interface of In₀.₁₂₅Al₀.₈₇₅P with Al₀.₅₆₂₅Ga₀.₄₃₇₅P, coherently strained to (110)-oriented GaAs / ML-HSE06 with spin–orbit coupling (remark: this method failed a lab check) / conduction band discontinuity ΔEc (positive if higher in Al₀.₅₆₂₅Ga₀.₄₃₇₅P): 0.09 eV
La4RhZn (F-43m), (100) surface / ML-r2SCAN meta-GGA / surface formation energy: 0.90 J/m2
glassy Ge₈Se₅₁Te₄₁ / ML-r²SCAN+rVV10 (remark: a learned potential made the glass) / Young's modulus: 16.2 GPa
R3̄m Bi₂Te₂Se(0001)/F4̄3m GaN(110) / ML-r²SCAN+rVV10 with HSE06 band edges / valence band discontinuity ΔEv (positive if higher in Bi₂Te₂Se): 0.75 eV